# Learned estimates of DFT results for real and hypothetical materials (not simulated directly)

formula, space group, system, theory, remark, transition level above valence band (0/-1) [eV]
Ga4SiO8, C2/m, N on O's site, ML-HSE, further charges may be stable, 1.75
ordered GeSe0.5S0.5, P21/m, vanadium atom occupying a Ge lattice site, ML-DD-RSH-CAM, further charges may be stable, 1.32
Mg2GeSe4, I-4, vanadium atom occupying a Ge lattice site, ML-r2SCAN+rVV10 with HSE06 band edges, further charges may be stable, 1.67
Cd2ZnTe2Se, Cmc21, Li(Zn), ML-r2SCAN+rVV10 with HSE06 band edges, further charges may be stable, 0.05
CaZnSiO4, Pnma, C on O's site, ML-HSE, further charges may be stable, 3.31
Cu2WO4, R-3, W(Cu), ML-r2SCAN with HSE06 band edges, further charges may be stable, 2.00
LaBiCu2O2Se2, P4mm, Pb(Bi), ML-HSE, further charges may be stable, 0.00
BeInGeN3, Cc, Zn(In), ML-r2SCAN with HSE06 band edges, further charges may be stable, 0.51
SnSe, Pnma, Sb(Sn), ML-r2SCAN+rVV10 with HSE06 band edges, further charges may be stable, 0.98
ordered CdSn0.5Si0.5As2, I-4, C(As), ML-DD-RSH-CAM, further charges may be stable, 0.00
ABW-type RbAlSiO4, -, F(O), ML-r2SCAN with HSE06 band edges, further charges may be stable, 5.11
YBe3Sn3As6P7, P-1, Li on Be's site, ML-HSE, further charges may be stable, 0.03
CaWO4, Pbcn, Ca(W), ML-r2SCAN with HSE06 band edges, further charges may be stable, 2.02
Ca2V2O7, C2/m, Fe(Ca), ML-DD-RSH-CAM, further charges may be stable, 5.83
Ra3SiO5, I4/mcm, V(Si), ML-HSE, further charges may be stable, 1.59
Al2S3, R-3c, In(Al), ML-HSE, further charges may be stable, 3.15